# Machine-learning estimates for real and hypothetical materials (not first-principles results)

## amorphous Hf45Ta22Ge20Al13 oxide
ML-r2SCAN results
remark: a learned potential made the glass
static relative permittivity ε_r: 14.6

## junction between β-Al0.25Ga1.75O3 and β-Al0.75In0.5Ga0.75O3 (substrate: β-AlIn0.25Ga0.75O3(001))
an ML model of a dielectric-dependent hybrid with spin–orbit coupling results
remark: this method failed a lab check
valence band offset ΔE_v (positive if lower in β-Al0.75In0.5Ga0.75O3): -0.14 eV

## Ta6Tl2W3O25 in P6_3/m, Ta_W defect
ML-r²SCAN+rVV10 with HSE06 band edges results
remark: further charges may be stable
(+/0) thermodynamic transition level above the valence band edge: 0.72 eV

## Li5Tb4Si4O16F in I-4
ML-HSE06 results
high-frequency dielectric constant: 2.99

## Cu2MgSnTe4 in I-42m, F_Te defect, at the chemical potential limit most favorable to the defect
ML-r²SCAN+rVV10 with HSE06 band edges results
remark: further charges may be stable
defect formation energy at mid-gap: 2.19 eV

## Lu2ScAlO6 in P2_1/c
ML-r2SCAN results
remark: without LO-TO splitting
highest-frequency Γ mode without LO–TO splitting: 690 1/cm

## Sr11Cu2P8 in P-1, (1-10) surface
ML-r2SCAN results
surface energy σ: 0.65 J/m^2

## Ag4Si in I4/m
ML-r2SCAN results
bulk modulus B_0: 108 GPa

## RbCuCoO2 in Cm
ML-r²SCAN+U results
remark: without LO-TO splitting
highest-frequency Γ mode without LO–TO splitting: 705 1/cm

## YGe on CdZnTe2(001)
ML-r2SCAN results
interfacial energy γ: -0.31 J/m^2

## Cs16Rb3NaSn6Pb14 in P4/mbm, (100) surface
ML-r²SCAN+rVV10 results
E_vac − E_VBM: 2.12 eV

## BeSnP2 in I-42d
ML-r²SCAN+rVV10 results
remark: without LO-TO splitting
highest-frequency Γ mode without LO–TO splitting: 581 1/cm

## Ta17Mo3S38 in Imm2
ML-HSE06 results
predicted band gap: 0.00 eV

## GdRuBe2B2 in Pbam
ML-r2SCAN results
ΔE_f: -0.43 eV per atom

## Y6As3P2Te in C2/m
ML-r2SCAN results
bulk modulus B_0: 82 GPa

## Ca2GeO4 in Pnma, interstitial O, in the growth that favours it most
ML-r²SCAN with HSE06 band edges results
remark: further charges may be stable
defect formation energy at mid-gap: 2.23 eV